# ML estimates for materials that may not exist (not calculations)

ML-r2SCAN and r2SCAN+rVV10 run on Zn2InAgSe3S (R3, rhombohedral) finished: static dielectric constant κ = 9.9
ML-r2SCAN+rVV10 run on Li2HgTl (P4/mmm, tetragonal) finished: enthalpy of formation = -0.31 eV per atom
ML-HSE06 with spin–orbit coupling run on Al0.4375Ga0.5625N/In0.3125Al0.6875N on GaN(10−10) (remark: this method failed a lab check) finished: valence band offset (Al0.4375Ga0.5625N relative to In0.3125Al0.6875N) = -0.18 eV
ML-r²SCAN run on amorphous Ti-Zr-O (cation ratio Ti:Zr = 83:17) (remark: a learned potential made the glass) finished: ε(0) = 30.7